Calculated results with some random noise added

| Crystal | Symmetry | Case | Theory | Remark | Result |
|---|---|---|---|---|---|
| β-Ga2O3 | - | W(i) diffusion, q=+6 | approximate DFT-HSE06 | r2SCAN's barrier changed by +0.30 eV from the smaller supercell to the larger, so it may not be converged in the cell's size; The r2SCAN search in 90 sites also met a path whose top is at only about 1.7 eV | migration energy barrier along the [0 1 0] direction 2.59 eV |
| wurtzite BeO | - | Mg(i) diffusion, q=+2 | approximate DFT-r2SCAN | In r2SCAN a form with the displaced host atom further from the guest, or the host further rearranged, lies up to 0.2 eV below the lowest compact form | E_mig within the (0 0 1) plane 1.08 eV |
| alpha-Al2O3 | R-3c | Ca on Al's site next to Cl on O's site | approximate DFT-HSE06 | - | (2+/+) double donor level below the conduction band 7.87 eV |
| α-quartz GeO2 | P3121, No. 152 | N–Al complex (N(O)–Al(Ge)) | approximate DFT-HSE06 | - | binding energy of the complex (positive = bound) for Al(Ge)′ + N(O)^× ⇌ (Al(Ge)–N(O))′ -0.32 eV |
| monoclinic HfO2 | P21/c | S on O's site next to interstitial O | approximate DFT-HSE06 | - | binding energy of the complex (positive = bound) for EF at the CBM 0.59 eV |
| zinc-blende GaSb | F-43m | Be on Ga's site next to a vacancy of Ga | approximate DFT-HSE06 | at or just beyond a band edge in HSE06 | (3-/4-) transition level above the valence band 0.26 eV |
| β-Si3N4 | - | Ti–C complex (Ti(Si)–C(N)) | approximate DFT-HSE06 | - | binding energy of the complex (positive = bound) for C(N)^× + Ti(Si)^× ⇌ (C(N)–Ti(Si))^× -0.55 eV |
| low quartz (SiO2) | - | Hf–Ge complex (Hf(Si)–Ge(Si)) | approximate DFT-HSE06 | - | binding energy of the complex (positive = bound) for neutral pair from neutral constituents 0.02 eV |
| C-type Y2O3 | - | H–F complex (H(i)–F(O)) | approximate DFT-HSE06 | - | (0/-) acceptor level above the valence band 5.01 eV |
| 4H-SiC | - | O–B complex (O(C)–B(C)) | approximate DFT-HSE06 | - | binding energy of the complex (positive = bound) for B(C)′ + O(C)^•• ⇌ (B(C)–O(C))^• 1.05 eV |
| m-ZrO2 | - | N–La complex (N(O)–La(Zr)) | approximate DFT-HSE06 | - | (3+/+) transition level above the valence band 1.69 eV |
| CuAu-type InGaAs2 | - | Si–Si complex (Si(In)–Si(In)), modeled as an ordered alloy | approximate DFT-HSE06 | - | binding energy of the complex (positive = bound) for neutral pair from neutral constituents -0.27 eV |
| 2H-WSe2 | P63/mmc, No. 194 | H–Ta complex (H(i)–Ta(W)) | approximate DFT-HSE06 | - | binding energy of the complex (positive = bound) for neutral pair from neutral constituents 1.81 eV |
| bixbyite In2O3 | - | Ti–Ga complex (Ti(In)–Ga(In)) | approximate DFT-HSE06 | - | binding energy of the complex (positive = bound) for Fermi level at the host's own trapped hole's level 0.04 eV |
| InGaZnO4 | P2/m | Al on Ga's site next to N on O's site, an ordered alloy | approximate DFT-HSE06 | Al_Ga–N_O(+5) may not be converged; N_O(+5) may not be converged | binding energy of the complex (positive = bound) for Al(Ga)^× + N(O)^••••• ⇌ (Al(Ga)–N(O))^••••• -0.37 eV |
| 2H-MoS2 | - | W–N complex (W(Mo)–N(S)) | approximate DFT-HSE06 | - | binding energy of the complex (positive = bound) for N(S)′ + W(Mo)^× ⇌ (N(S)–W(Mo))′ -0.07 eV |
| Si | - | S–N complex (S(Si)–N(Si)) | approximate DFT-HSE06 | - | (+/0) donor level above the valence band 1.81 eV |
| orthorhombic YF3 | - | Ag(i) diffusion, q=+1 | approximate DFT-r2SCAN | - | migration energy barrier along the [0 1 0] direction 0.17 eV |
| tetragonal HfSiO4 | I41/amd, No. 141 | vacancy–N complex (V(O)–N(O)) | approximate DFT-HSE06 | - | binding energy of the complex (positive = bound) for N(O)′ + V(O)′′ ⇌ (N(O)–V(O))′′′ -0.41 eV |
| Ge | - | H–N complex (H(i)–N(Ge)) | approximate DFT-HSE06 | N_Ge–H_i(-1) may not be converged | binding energy of the complex (positive = bound) for N(Ge)^× + H(i)′ ⇌ (N(Ge)–H(i))′ 1.99 eV |
| zinc-blende ZnS | F-43m | Cl on S's site next to a vacancy of S | approximate DFT-HSE06 | - | binding energy of the complex (positive = bound) for Cl(S)^• + V(S)^•• ⇌ (Cl(S)–V(S))^••• -0.82 eV |
| rhombohedral LaAlO3 | - | N–Mg complex (N(O)–Mg(Al)) | approximate DFT-HSE06 | - | (4+/3+) transition level above the valence band 0.55 eV |
| zinc-blende GaAs | F-43m | Be on Ga's site next to a vacancy of Ga | approximate DFT-HSE06 | Be_Ga–v_Ga can rearrange into a lower defect; v_Ga can rearrange into a lower defect | binding energy of the complex (positive = bound) for EF at midgap -0.3 eV |
| cubic Sc2O3 | - | vacancy–Al complex (V(O)–Al(Sc)) | approximate DFT-HSE06 | at or just beyond a band edge in HSE06 | (-/2-) double acceptor level above the valence band 5.55 eV |
| hexagonal BN | - | B-site Si (Si(B)) | approximate DFT-HSE06 | - | (0/-) acceptor level below the conduction band 1.54 eV |
| zinc-blende CdTe | F-43m | P on Te's site next to a vacancy of Te | approximate DFT-HSE06 | - | binding energy of the complex (positive = bound) for P(Te)′ + V(Te)^•• ⇌ (P(Te)–V(Te))^• 0.43 eV |
| zinc-blende ZnSe | F-43m | Li on Zn's site next to N on Se's site | approximate DFT-HSE06 | the host may rearrange around Li_Zn–N_Se(+1) | (+/-) transition level above the valence band -0.1 eV |
| A-La2O3 | - | vacancy–Zr complex (V(O)–Zr(La)) | approximate DFT-HSE06 | - | (2+/+) double donor level above the valence band 4.38 eV |
| MgO | Fm-3m | Sc on Mg's site next to interstitial H | approximate DFT-HSE06 | at or just beyond a band edge in HSE06 | (0/-) acceptor level above the valence band 6.92 eV |
| AlN | - | O–Ga complex (O(N)–Ga(Al)) | approximate DFT-HSE06 | - | binding energy of the complex (positive = bound) for Ga(Al)^× + O(N)′ ⇌ (Ga(Al)–O(N))′ 1.06 eV |
| monoclinic HfZrO4 | Pc, No. 7 | W–Mg complex (W(Hf)–Mg(Hf)), modeled as an ordered alloy | approximate DFT-HSE06 | - | binding energy of the complex (positive = bound) for EF at midgap 0.87 eV |
| α-CaF2 | - | calcium divacancy (V(Ca)–V(Ca)) | approximate DFT-HSE06 | the host may rearrange around v_Ca–v_Ca(-2) | binding energy of the complex (positive = bound) for V(Ca)′ + V(Ca)′ ⇌ (V(Ca)–V(Ca))′′ 1.55 eV |